Compound & Method & Remark & Static k value \\
\hline
GaSeS glass (atomic ratio Ga:Se:S = 19:34:47) & ML-r²SCAN & a learned potential made the glass & 9 \\
Sn–Ga–In–O glass (18.5 at.% Sn, 10.9 at.% Ga, 6.9 at.% In and 63.7 at.% O) & ML-r²SCAN & a learned potential made the glass & 14 \\
Zn–In–Hf–Sn–O glass (34.32 at.% Zn, 5.95 at.% In, 4.58 at.% Hf, 0.92 at.% Sn and 54.23 at.% O) & ML-r²SCAN & a learned potential made the glass & 14 \\
Si–Zr–Nb–O–N glass (16.8 at.% Si, 8.7 at.% Zr, 8.1 at.% Nb, 56.4 at.% O and 10 at.% N) & ML-r²SCAN & a learned potential made the glass & 12 \\
amorphous Ge40Al25Y23Sn12 oxide & ML-r²SCAN & a learned potential made the glass & 11 \\
Sn–Y–O–N glass (34.7 at.% Sn, 1.8 at.% Y, 46.4 at.% O and 17.1 at.% N) & ML-r²SCAN & a learned potential made the glass & 20 \\
amorphous iron-silicon-boron-hydrogen (46 at.% Fe, 19 at.% Si, 12 at.% B and 23 at.% H, 2.359 g/cc) & ML-r²SCAN & a learned potential made the glass & 15 \\
In–Sn–Si–O glass (24.3 at.% In, 7.1 at.% Sn, 6 at.% Si and 62.6 at.% O) & ML-r²SCAN & a learned potential made the glass & 14 \\